Values estimated by a neural network:

Ga3Al2N5 in Cmc21; ML-HSE06 hybrid DFT; high-frequency relative permittivity 4.75
Sn2InAgSe6 in Cc; ML-HSEsol; high-frequency relative permittivity 6.55
PbTi3O8 in Immm; ML-r2SCAN meta-GGA; high-frequency dielectric constant ε∞ (r2SCAN) 6.69
GaCd2AgTe4 in I-42m; ML-r²SCAN and r²SCAN+rVV10; high-frequency relative permittivity 8.6